| crystal | symmetry | method | result |
|---|---|---|---|
| BaCaPoO | P6<sub>3</sub>mc, No. 186 | ML-r2SCAN+rVV10 shifted to the HSE06 gap | long-wavelength birefringence 0.108 |
| BaZn(TeO<sub>3</sub>)F<sub>2</sub> | Pnma, No. 62 | ML-r2SCAN shifted to the HSE06 gap | refractive index n (λ = 589 nm) 1.81 |
| Ba<sub>3</sub>CaSb<sub>2</sub>O<sub>9</sub> | P6<sub>3</sub>/mmc, No. 194 | ML-DFT (r2SCAN) | strongest IR peak position 568 cm⁻¹ |
| Ag<sub>2</sub>Cu<sub>3</sub>F<sub>10</sub> | P4<sub>1</sub>2<sub>1</sub>2, No. 92 | ML-r2SCAN+U | net magnetization 0.094 T |
| RhPt<sub>6</sub>Sn | P4/mmm, No. 123 | ML-DFT (r2SCAN) | density of states at the Fermi level with spin-orbit coupling 1.02 per eV per atom |
| Al<sub>2</sub>RhSb<sub>2</sub> | C222<sub>1</sub>, No. 20 | ML-r2SCAN+rVV10 | total magnetic moment per atom 0.000 μB per atom |
| Ba3Mo2O9 | R-3m | ML-DFT (r2SCAN) | highest infrared intensity among the vibrational modes 4007 km/mol |
| Pd<sub>4</sub>Ga<sub>3</sub>Sb | Pmma, No. 51 | ML-DFT (r2SCAN) | cohesive energy including spin-orbit coupling 3.95 eV atom⁻¹ |